Surrogate-model predictions

- 3C-carborundum, diffusion of the Sn_Si-V_Si complex, doubly positive: ML-predicted r2SCAN migration barrier 7.15 eV